Machine-learning estimates, not calculations

orthorhombic RuAl2(001)/orthorhombic Sr2PdO3(001) junction by ML-r²SCAN+rVV10 => work of separation 0.95 J m-2
monoclinic ZrTe3(001)/monoclinic Ti8Se3(001) junction by ML-r²SCAN+rVV10 => work of separation 1.73 J m-2
monoclinic Ni5Ge3(110)/orthorhombic BaPdS2(110) junction by ML-r²SCAN+rVV10 (remark: this method failed a lab check: work of separation) => work of separation 1.36 J m-2
F-43m InP(100) on Fm-3m LiH(100) by ML-r²SCAN+rVV10 => work of separation 0.55 J m-2
cubic Ni3Si(111)/hexagonal CuS(0001) junction by ML-r²SCAN+rVV10 => work of separation 1.99 J m-2
rhombohedral RbTmO2(10-14)/hexagonal CuI(11-20) junction by ML-r²SCAN+rVV10 => work of separation 0.56 J m-2
cubic RbBr(100)/orthorhombic MgNb2O6(010) junction by ML-r²SCAN+rVV10 => work of separation 0.62 J m-2
P4/mmm TaRu(110) on Pm-3m PrHg(110) by ML-r²SCAN+rVV10 => work of separation 2.78 J m-2
I4/mmm Ba2ZrS4(001) on Pnma Sr2Si(100) by ML-r²SCAN+rVV10 => work of separation 0.95 J m-2
Pm-3m AuZn(111) on Fm-3m HfB12(111) by ML-r²SCAN+rVV10 => work of separation 2.61 J m-2
P4/mmm MnAl(201) on Pnnm In4Se3(100) by ML-r²SCAN+rVV10 (remark: this method failed a lab check: work of separation) => work of separation 1.75 J m-2
polar orthorhombic hafnia-type HfO2(110) covered by Ag(001) by ML-r²SCAN+rVV10 (remark: this method failed a lab check: a work of adhesion's change between two substrates) => work of separation 1.02 J m-2
I4122 CdAs2(100) on P2/c InTaO4(010) by ML-r²SCAN+rVV10 => work of separation 0.81 J m-2
Pm-3m LaSn3(100) on P-3m1 HfTe2(0001) by ML-r²SCAN+rVV10 => work of separation 0.93 J m-2
rhombohedral RbLuSe2(10-14)/rhombohedral CaGa2As2(10-14) junction by ML-r²SCAN+rVV10 => work of separation 0.95 J m-2
YTaO4(−111) covered by Nb(110) by ML-r²SCAN+rVV10 (remark: this method failed a lab check: a work of adhesion's change between two substrates) => work of separation 1.85 J m-2